Surrogate-model predictions

Crystal	Theory	Remark	Work of separation [J/m²]
Nb(110) on SrSb2O6(11-20)	ML-estimated r2SCAN+rVV10	this method failed a lab check: work of separation	4.14
LiPd(0001) on TiO2(110) [P4_2/mnm]	ML-estimated r2SCAN+rVV10	this method failed a lab check: work of separation	2.62